# Surrogate-model predictions for materials that may not exist

## a-ZrO2/W3Mn interface
ML-r2SCAN results
remark: a learned potential made the glass; this method failed a lab check
effective workfunction Φ_eff: 4.07 eV

## monolayer WSi2N4 on TiC(100)
ML-r2SCAN+rVV10 with HSE06 band edges results
remark: this method failed a lab check
n-type Schottky barrier height: 1.39 eV